These calculated values have been blurred a little, so none is exact

Q: What does approximate HSE06 give for a nearest-neighbor pair of an extra, interstitial copper atom and magnesium replacing a hafnium atom in monoclinic HfO2 (P21/c)?
A: The thermodynamic +2/+1 level above the valence band is 1.21 eV.

Q: What does approximate HSE06 give for N on S's site next to N on S's site in tungstenite (WS2) (P63/mmc) (remark: N_S–N_S(-1) has its parts in two layers)?
A: The transition level above valence band (0/-1) is 0.97 eV.

Q: What does approximate HSE06 give for the Sn_Si substitutional defect directly beside F at a site normally held by O in alpha-quartz SiO2 (P3221)?
A: The transition level above valence band (+1/0) is 3.52 eV.

Q: What does approximate HSE06 give for the F_O-N_O complex in MgO (Fm-3m)?
A: The thermodynamic charge transition level (+1/0) from the valence band is 2.26 eV.

Q: What does approximate HSE06 give for a C_La substitution in hexagonal La2O3 (remark: C_La(-5) may not be converged; C_La can rearrange into a lower defect; the host may rearrange around C_La(-5); the host may rearrange around C_La(-4))?
A: The -4/-5 level, VBM-referenced is 4.11 eV.

Q: What does approximate HSE06 give for S on the P site paired with Si substituting for In in zinc-blende InP (remark: at or just beyond a band edge in HSE06)?
A: The +1/0 ionization level above the VBM is 1.45 eV.

Q: What does approximate HSE06 give for the first-neighbour pair formed by substitutional O on the N site and a single P atom replacing Si in β-Si3N4?
A: The transition level above valence band (0/-2) is 4.79 eV.

Q: What does approximate HSE06 give for Cl on O's site next to a vacancy of O in monoclinic ZrO2 (P21/c)?
A: The energy of the +3/+2 transition above the valence band top is 3.97 eV.